Surrogate-model predictions

crystal, method, remark, work of separation [J/m²]
orthorhombic FeAl₃Si₂(110) on a γ-KNO₃(11-20) substrate, ML-r2SCAN+rVV10, this method failed a lab check: work of separation, 0.73
rutile-type IrO₂(101) on a tetragonal CoSn₂(110) substrate, ML-r2SCAN+rVV10, -, 2.39
A15 W(110) on a trigonal CaMg₂N₂(10-11) substrate, ML-r2SCAN+rVV10, this method failed a lab check: work of separation, 2.75
monoclinic Cu₆Sn₅(001) on a tetragonal Si₃Ge(110) [diamond structure (100)] substrate, ML-r2SCAN+rVV10, this method failed a lab check: work of separation, 2.17
rhombohedral Fe₂O₃(10-11) on an orthorhombic SrCaGe(100) substrate, ML-r2SCAN+rVV10, -, 2.5
cubic MgAl₂O₄(100) on an orthorhombic PdS₂(001) substrate, ML-r2SCAN+rVV10, -, 0.51
trigonal La₂O₃(0001) on a cubic SrTe(100) substrate, ML-r2SCAN+rVV10, -, 0.78
I4/mcm W5Si3(100) on R-3 BaSnF6(11-20), ML-r2SCAN+rVV10, this method failed a lab check: work of separation, 0.83
Ag(111)/Sr-terminated SrMoO₃(001), ML-r2SCAN+rVV10, "this method has passed no lab check, and failed one on pairs that react", 1.06
P4/mbm V3B2(100) on Pnma GaO2H(100), ML-r2SCAN+rVV10, this method failed a lab check: work of separation, 1.43
P4/mmm MnIr(112) on Pna21 CdP2(100), ML-r2SCAN+rVV10, this method failed a lab check: work of separation, 2.13
cubic Xe(110) on a monoclinic As₂Se₃(010) substrate, ML-r2SCAN+rVV10, -, 0.17